Estimated by a model fitted to DFT

At the surrogate r²SCAN+rVV10 level, Ba(110) on B-ended MgB2(0001) (aluminium diboride structure) (remark: this method has passed no lab check, and failed one on pairs that react) shows a work of separation of 2.9 J/m².